Calculated results with some random noise added

Crystal & Case & Method & Binding energy (neutral defects, positive = bound) [eV] \\
\hline
baddeleyite-type hafnia & Hf-site W next to Hf-site Zr & approximate HSE06 hybrid DFT & -0.05 \\